{"compound": "a-In–Ge–Se–S (13 at.% In, 7 at.% Ge, 65 at.% Se and 15 at.% S)", "method": "ML-r2SCAN+rVV10", "remark": "a learned potential made the glass", "tensile modulus [GPa]": 17.9}
{"compound": "amorphous Fe–Y–Ni–B alloy (66 at.% Fe, 22 at.% Y, 5 at.% Ni and 7 at.% B)", "method": "ML-r²SCAN", "remark": "a learned potential made the glass; the modulus is about 15% above a fully relaxed glass's", "tensile modulus [GPa]": 86}
{"compound": "a-InSnAlOx (In:Sn:Al = 62:22:16)", "method": "ML-r2SCAN+rVV10", "remark": "a learned potential made the glass", "tensile modulus [GPa]": 117}
{"compound": "amorphous Cu–Zr–B–P alloy (67 at.% Cu, 5 at.% Zr, 13 at.% B and 15 at.% P)", "method": "ML-r²SCAN", "remark": "a learned potential made the glass; the modulus is about 15% above a fully relaxed glass's", "tensile modulus [GPa]": 100}
{"compound": "a-TiTaBiOx (Ti:Ta:Bi = 41:41:18)", "method": "ML-r2SCAN+rVV10", "remark": "a learned potential made the glass", "tensile modulus [GPa]": 91}
{"compound": "amorphous Fe–Zr–B alloy (76 at.% Fe, 14 at.% Zr and 10 at.% B)", "method": "ML-r²SCAN", "remark": "a learned potential made the glass; the modulus is about 15% above a fully relaxed glass's", "tensile modulus [GPa]": 131}
{"compound": "a-Sn–Ge–Te–S (11 at.% Sn, 16 at.% Ge, 58 at.% Te and 15 at.% S)", "method": "ML-r2SCAN+rVV10", "remark": "a learned potential made the glass", "tensile modulus [GPa]": 21.7}
{"compound": "a-Ge–P–Te–Se (9 at.% Ge, 8 at.% P, 39 at.% Te and 44 at.% Se)", "method": "ML-r2SCAN+rVV10", "remark": "a learned potential made the glass", "tensile modulus [GPa]": 16.4}
{"compound": "a-As–Te–Se (23 at.% As, 27 at.% Te and 50 at.% Se)", "method": "ML-r2SCAN+rVV10", "remark": "a learned potential made the glass", "tensile modulus [GPa]": 15.8}
{"compound": "amorphous As22Sb10Se68", "method": "ML-r2SCAN+rVV10", "remark": "a learned potential made the glass", "tensile modulus [GPa]": 15.4}
{"compound": "amorphous Ba37Ir33Lu30 oxide", "method": "ML-r2SCAN+rVV10", "remark": "a learned potential made the glass", "tensile modulus [GPa]": 59}
{"compound": "a-SnInHfOx (Sn:In:Hf = 59:29:12)", "method": "ML-r2SCAN+rVV10", "remark": "a learned potential made the glass", "tensile modulus [GPa]": 125}
{"compound": "a-Ga–As–Se (68 at.% Ga, 14 at.% As and 18 at.% Se)", "method": "ML-r2SCAN+rVV10", "remark": "a learned potential made the glass", "tensile modulus [GPa]": 66}
{"compound": "amorphous titanium hafnium oxide (Ti0.87Hf0.13O2)", "method": "ML-r2SCAN+rVV10", "remark": "a learned potential made the glass", "tensile modulus [GPa]": 128}
{"compound": "amorphous zirconium lanthanum yttrium oxide (La/(Zr+La+Y) = 0.2, Y/(Zr+La+Y) = 0.04)", "method": "ML-r2SCAN+rVV10", "remark": "a learned potential made the glass", "tensile modulus [GPa]": 123}
{"compound": "a-SiBaKOx (Si:Ba:K = 69:21:10)", "method": "ML-r2SCAN+rVV10", "remark": "a learned potential made the glass", "tensile modulus [GPa]": 50.3}
{"compound": "amorphous Zr45Mo47W8", "method": "ML-r²SCAN", "remark": "a learned potential made the glass; the modulus is about 15% above a fully relaxed glass's", "tensile modulus [GPa]": 96}
{"compound": "a-La-Ga-O-N (cation ratio La:Ga = 78:22, N/(N+O) = 0.16)", "method": "ML-r2SCAN+rVV10", "remark": "a learned potential made the glass", "tensile modulus [GPa]": 78}
{"compound": "a-Ge–Si–Sb–Te (8 at.% Ge, 19 at.% Si, 25 at.% Sb and 48 at.% Te)", "method": "ML-r2SCAN+rVV10", "remark": "a learned potential made the glass", "tensile modulus [GPa]": 23.2}
{"compound": "a-Si-Ca-B-Y-O-N (cation ratio Si:Ca:B:Y = 45:32:15:8, N/(N+O) = 0.39)", "method": "ML-r2SCAN+rVV10", "remark": "a learned potential made the glass", "tensile modulus [GPa]": 94}
{"compound": "a-ZrLaAlHfOx (Zr:La:Al:Hf = 44:26:22:8)", "method": "ML-r2SCAN+rVV10", "remark": "a learned potential made the glass", "tensile modulus [GPa]": 118}
{"compound": "a-Sn–Te–Se–S (11 at.% Sn, 23 at.% Te, 63 at.% Se and 3 at.% S)", "method": "ML-r2SCAN+rVV10", "remark": "a learned potential made the glass", "tensile modulus [GPa]": 15.9}
{"compound": "amorphous Si70Al26B4 oxide", "method": "ML-r2SCAN+rVV10", "remark": "a learned potential made the glass", "tensile modulus [GPa]": 73}
{"compound": "a-Zr–Te–S (15 at.% Zr, 62 at.% Te and 23 at.% S)", "method": "ML-r2SCAN+rVV10", "remark": "a learned potential made the glass", "tensile modulus [GPa]": 22.9}